Estimates, from a fitted model

We note that europium(III) bromide has an ML-estimated T_m of 805 K.
We note that TbTeBr has an ML-estimated T_m of 1128 K.